Surrogate-model predictions

baddeleyite-type HfO2, Ta on Hf's site next to Ti on Hf's site
functional: surrogate HSE06
remark: shallow levels aren't counted
transition level above valence band (-1/-2): 5.28 eV

litharge-type SnO, interstitial Cr atom [+1]
functional: ML-estimated r2SCAN
energy barrier for diffusion (excluding formation): 0.64 eV